TmIn₃ (100) [Pm3̄m]/GaPO₄ (101̄2) [P3₁21] interface; ML-r2SCAN+rVV10 (remark: this method failed a lab check); work of separation: 2.2 J/m²
Pnma SrNbO3(010) on Fm-3m ThSe(100); ML-r2SCAN+rVV10 (remark: this method failed a lab check); work of separation: 1.9 J/m²
Pd (100) [Fm3̄m]/CuInSe₂ (101) [I4̄2d] interface, fit 2; ML-r2SCAN+rVV10 (remark: this method failed a lab check); work of separation: 2.1 J/m²
PtSn (101̄0) [P6₃/mmc]/Mg₂NF (001) [I4₁/amd] interface; ML-r2SCAN+rVV10 (remark: this method failed a lab check); work of separation: 0.9 J/m²